Within ML-r2SCAN with HSE06's shift, amorphous 72.9TiO2–22.9HfO2–4.2La2O3 (mol%) (remark: a learned potential made the glass; this method failed a lab check) is found to have an estimated Tauc gap of 4.15 eV.
Within ML-r2SCAN with HSE06's shift, amorphous 57Na2O–43Lu2O3 (mol%) (remark: a learned potential made the glass; this method failed a lab check) is found to have an estimated Tauc gap of 3.95 eV.
amorphous 57Nb2O5–43Lu2O3 (mol%) was studied in ML-r2SCAN with HSE06's shift (remark: a learned potential made the glass; this method failed a lab check), where its estimated Tauc gap equals 4.37 eV.
amorphous 65.1Al2O3–18.3Ga2O3–16.5HfO2 (mol%) was studied in ML-r2SCAN with HSE06's shift (remark: a learned potential made the glass; this method failed a lab check), where its estimated Tauc gap equals 5.07 eV.